Estimated by a model fitted to DFT

Crystal	Theory	Remark	Result
interface between copper(111) and lithium chloride (001)	ML-predicted r²SCAN+rVV10	this method failed a lab check: a work of adhesion's change between two substrates	interface separation energy 0.37 J/m²
hafnium(10-11) (P63/mmc)/silver subfluoride (01-11) (P-3m1) junction	ML-predicted r²SCAN+rVV10	-	work of separation per unit area 3.83 J/m²
aluminum(100) (Fm-3m)/BaMg2Sb2(10-11) (P-3m1) junction	ML-predicted r²SCAN+rVV10	this method failed a lab check: work of separation	work of separation per unit area 0.7 J/m²
P6422 TaSi2(10-10) on Fm-3m LiBr(110)	ML-predicted r²SCAN+rVV10	this method failed a lab check: work of separation	work of separation per unit area 0.73 J/m²
potassium(100) (Im-3m)/CZTS(001) (I-4) junction	ML-predicted r²SCAN+rVV10	this method failed a lab check: work of separation	work of separation per unit area 1.89 J/m²
Pm-3m HfRu(100) on Fm-3m LaSe(100)	ML-predicted r²SCAN+rVV10	-	work of separation per unit area 2.65 J/m²
zinc ferrite (100) (Fd-3m)/potassium aurate (010) (Pmmm) junction	ML-predicted r²SCAN+rVV10	-	work of separation per unit area 0.82 J/m²
Fm-3m GdSb(100) on P4132 Nb3Al2C(100)	ML-predicted r²SCAN+rVV10	-	work of separation per unit area 2.5 J/m²
PtCoO2(0001) (R-3m)/lead selenide (111) (Fm-3m) junction	ML-predicted r²SCAN+rVV10	this method failed a lab check: work of separation	work of separation per unit area 2.5 J/m²
P6/mmm YB2(10-11) on F-43m CdS(110)	ML-predicted r²SCAN+rVV10	this method failed a lab check: work of separation	work of separation per unit area 1.76 J/m²
calcium peroxide (001) (I4/mmm)/magnesium antimonide (0001) (P-3m1) junction	ML-predicted r²SCAN+rVV10	-	work of separation per unit area 2.21 J/m²
I4/mmm Pt2Si(101) on P-3m1 TiTe2(0001)	ML-predicted r²SCAN+rVV10	-	work of separation per unit area 0.98 J/m²
HfW2(100) (Fd-3m)/hafnium trisulfide (001) (P21/m) junction	ML-predicted r²SCAN+rVV10	this method failed a lab check: work of separation	work of separation per unit area 2.84 J/m²
Fm-3m Au(111) on P63/mmc C(0001)	ML-predicted r²SCAN+rVV10	-	work of separation per unit area 0.47 J/m²
tungsten(111) (Pm-3n)/gallium(111) (Cmce) junction	ML-predicted r²SCAN+rVV10	-	work of separation per unit area 4.21 J/m²
Fd-3m PrMg2(110) on I-42d CuInTe2(110)	ML-predicted r²SCAN+rVV10	this method failed a lab check: work of separation	work of separation per unit area 1.87 J/m²
titanium monosilicide (210) (Pnma)/lanthanum borate (101) (Pnma) junction	ML-predicted r²SCAN+rVV10	this method failed a lab check: work of separation	work of separation per unit area 1.09 J/m²
Pd3Te2(010) (Cmcm)/Ta2Ni(211) (I4/mcm) junction	ML-predicted r²SCAN+rVV10	-	work of separation per unit area 3.98 J/m²
niobium phosphide (001) (I41md)/lead chloride (100) (Pnma) junction	ML-predicted r²SCAN+rVV10	this method failed a lab check: work of separation	work of separation per unit area 1.79 J/m²
yttrium niobate (010) (C2/c)/tellurium trioxide (01-12) (R-3c) junction	ML-predicted r²SCAN+rVV10	-	work of separation per unit area 0.96 J/m²
scandium monosilicide (001) (Cmcm)/Co2MnSi(111) (Fm-3m) junction	ML-predicted r²SCAN+rVV10	-	work of separation per unit area 3.75 J/m²
AuSn(10-11) (P63/mmc)/bismuth trifluoride (010) (Pnma) junction	ML-predicted r²SCAN+rVV10	this method failed a lab check: work of separation	work of separation per unit area 0.45 J/m²
actinium dihydride (111) (Fm-3m)/dysprosium oxytelluride (101) (I4/mmm) junction	ML-predicted r²SCAN+rVV10	this method failed a lab check: work of separation	work of separation per unit area 1.19 J/m²
P63/mmc Co(0001) on P-3m1 Ag2BaS2(0001)	ML-predicted r²SCAN+rVV10	this method failed a lab check: work of separation	work of separation per unit area 1.09 J/m²